Approximate values: calculated results with some random noise added.

[approximate HSE06] The binding energy (positive if they attract) (between neutral defects) for a pair made of a substitutional C impurity at the Si site and a Si-site vacancy in zinc blende SiGe (atomically ordered alloy) (remark: C_Si–v_Si(0) can rearrange into a lower defect; C_Si–v_Si can rearrange into a lower defect; C_Si(0) can rearrange into a lower defect) is 0.14 eV.
Evaluating the binding energy (positive if they attract) (between neutral defects) for a pair made of a substitutional Hf impurity at the Si site and an O-site vacancy in low quartz (silica) with approximate HSE06 gives about 0.16 eV.
For a system consisting of a pair made of a substitutional Ga impurity at the Zn site and a substitutional Ga impurity at the Zn site in wurtzite zinc oxide (P6_3mc), the approximate HSE06 binding energy (positive if they attract) (between neutral defects) is -0.6 eV.
In approximate HSE06, the binding energy (positive if they attract) (between neutral defects) associated with Si on As's site next to Sn on Ga's site in zinc-blende GaAs (F-43m) is about 2.2 eV.
We consider Na on Mg's site next to a vacancy of Mg in MgO (Fm-3m), for which the approximate HSE06 binding energy (positive if they attract) (between neutral defects) is 1.16 eV.
Approximate HSE06 predicts the binding energy (positive if they attract) (between neutral defects) for a pair made of a substitutional Sc impurity at the Hf site and a substitutional Y impurity at the Hf site in baddeleyite-type hafnium oxide to be 1.09 eV.
When a pair made of a substitutional S impurity at the N site and a B-site vacancy in cubic boron nitride (F-43m) (remark: S_N–v_B(0) has rearranged away from the named sites) is treated with approximate HSE06, the binding energy (positive if they attract) (between neutral defects) is about 7.70 eV.
Using approximate HSE06, we find that the binding energy (positive if they attract) (between neutral defects) for a pair made of a substitutional C impurity at the O site and a substitutional F impurity at the O site in ferroelectric orthorhombic hafnium oxide is 3.09 eV.
The binding energy (positive if they attract) (between neutral defects) for a pair made of a substitutional Al impurity at the Zn site and a substitutional Cl impurity at the Te site in cubic zinc telluride (F-43m) (remark: the host may rearrange around Al_Zn–Cl_Te(0); Al_Zn–Cl_Te can rearrange into a lower defect), according to approximate HSE06, is 1.66 eV.
For a pair made of a substitutional Al impurity at the Ti site and a substitutional Nb impurity at the Ti site in rutile titanium dioxide (remark: sensitive to the host's soft mode), the binding energy (positive if they attract) (between neutral defects) expected from approximate HSE06 is 2.90 eV.
Method: approximate HSE06; property: binding energy (positive if they attract) (between neutral defects); structure: a pair made of B on the N site and a substitutional C impurity at the N site in hexagonal boron nitride; value: 0.43 eV.
Question: For a pair made of a substitutional Al impurity at the Zr site and a substitutional Hf impurity at the Zr site in m-zirconia, what is the binding energy (positive if they attract) (between neutral defects) in approximate HSE06? Answer: -0.09 eV.
The predicted binding energy (positive if they attract) (between neutral defects) for a pair made of a substitutional B impurity at the Mg site and a substitutional Na impurity at the Mg site in cubic magnesium oxide (Fm-3m), using approximate HSE06, is about 6.15 eV.
In approximate HSE06, the binding energy (positive if they attract) (between neutral defects) associated with a pair made of a substitutional Sc impurity at the Ga site and a N-site vacancy in wurtzite gallium nitride is about 0.64 eV.
Approximate HSE06 puts the binding energy (positive if they attract) (between neutral defects) for a pair made of a substitutional In impurity at the Sn site and a substitutional In impurity at the Sn site in α-tin monoxide (P4/nmm) at about 0.3 eV.
